Surrogate-model predictions

Crystal & Symmetry & Case & Functional & Remark & Result \\
\hline
monoclinic HfO2 & P21/c & pair made of the Hf vacancy and P at the O position & ML-predicted HSE06 hybrid DFT & shallow levels aren't counted & (-/3-) defect level above the top of the valence band 3.55 eV \\
wurtzite GaN & P63mc & interstitial H next to interstitial K & ML-estimated HSE06 hybrid DFT & - & E_bind for H_i^- + K_i^+ → (H_i-K_i)^0 (isolated defects minus complex) 0.93 eV \\
β-Ga2O3 & - & pair made of the Fe interstitial and the F interstitial & estimated HSE06 hybrid DFT & - & E_bind for F_i^- + Fe_i^2+ → (F_i-Fe_i)^+ (isolated defects minus complex) 1.25 eV \\
bixbyite In2O3 & Ia-3 & S on O's site next to S on O's site & ML-HSE06 hybrid DFT & - & E_bind for S_O^0 + S_O^0 → (S_O-S_O)^0 (isolated defects minus complex) 0.21 eV \\
beta-N4Si3 & - & pair made of C at the Si position and Ag at the Si position & ML-HSE06 hybrid DFT & - & E_bind for neutral pair from neutral constituents (isolated defects minus complex) 1.49 eV \\
cubic diamond (C) & - & pair made of the N interstitial and a native C interstitial & surrogate HSE06 hybrid DFT & shallow levels aren't counted & (+/0) defect level above the top of the valence band 1.53 eV \\
4H-CSi & - & O interstitial migration, q = +2 & surrogate r2SCAN meta-GGA & - & migration barrier 3.34 eV \\
c-Si & - & pair made of the O interstitial and Pd on a lattice site & ML-estimated HSE06 hybrid DFT & - & E_bind for Pd_Si^- + O_i^0 → (Pd_Si-O_i)^- (isolated defects minus complex) 0.48 eV \\
quartz (O2Si) & P3221 & pair made of Sn at the Si position and Ag at the Si position & estimated HSE06 hybrid DFT & shallow levels aren't counted & (2-/3-) defect level below the bottom of the conduction band 3.44 eV \\
zinc-blende Si0.5Ge0.5 & - & pair made of the H interstitial and the Cr interstitial, modeled as an ordered alloy & surrogate HSE06 hybrid DFT & shallow levels aren't counted & (+/0) defect level above the top of the valence band 0.51 eV \\
GaInO4Zn & P2/m & pair made of Y at the In position and Sn at the Zn position, modeled as an ordered alloy & estimated HSE06 hybrid DFT & - & E_bind for Sn_Zn^2+ + Y_In^0 → (Sn_Zn-Y_In)^2+ (isolated defects minus complex) 0.05 eV \\
cubic O3Y2 & - & pair made of the Fe interstitial and P at the O position & ML-predicted HSE06 hybrid DFT & shallow levels aren't counted & (2+/+) defect level below the bottom of the conduction band 3.39 eV \\
wurtzite OZn & - & Au interstitial migration, q = -1 & ML-r2SCAN meta-GGA & - & migration barrier 0.76 eV \\
AlN & P63mc & vanadium migration by the interstitial mechanism, wurtzite, charge 0 & ML-predicted r2SCAN meta-GGA & - & migration barrier 1.58 eV \\
tetragonal O3SrTi & - & F interstitial migration, q = +1 & estimated r2SCAN meta-GGA & - & migration barrier 1.86 eV \\
theta-Al2O3 & - & pair made of the Fe interstitial and Ga at the Al position & surrogate HSE06 hybrid DFT & shallow levels aren't counted & (+/0) defect level above the top of the valence band 4.3 eV \\